| Compound | Space group | Case | Theory | Remark | Donor level (1+/0) above Ev [eV] |
|---|---|---|---|---|---|
| LaCuO2 | R-3m | F on O's site | ML-r²SCAN with HSE06 band edges | further charges may be stable | 2.76 |